Estimates, from a fitted model

# ML-estimated Young's modulus [GPa]; ML-estimated Knoop hardness [GPa]; ML-estimated Debye temperature [K]; ML-estimated formation enthalpy [eV per atom]
LuGa2 = 130 3.33 282 -0.63
C6H5FeO8 = 27 2.35 329 -0.80
Ni0.1Ti0.9C0.98 = 430 31.8 912 -0.89
La2Cd3Pd9O15 = 130 6.5 336 -1.29
Ti0.04Ta0.96 = 180 1.83 258 -0.02
Mn2AlC = 220 7.0 589 -0.20
Rb3Zr2C2N13 = 50 3.12 286 -0.46
Ti2IrRu = 260 6.6 382 -0.81
CoMg3O12Sn4 = 210 9.0 546 -2.24
orthorhombic KNaMoH4O6 [P212121, No. 19] = 32 1.75 307 -1.61
Dy3NbS7 = 100 4.04 304 -1.92
Nd6Si6Sn2S23 = 62 2.90 282 -1.45
Zr0.9Sc0.1 = 100 1.92 273 -0.07
cubic Al0.8Co6.32W0.792Fe0.088 [Pm-3m, No. 221] = 250 4.12 450 -0.09
CoIn4Sc = 110 3.01 257 -0.31
K2Ta3CuSe8 = 46 2.35 174 -0.98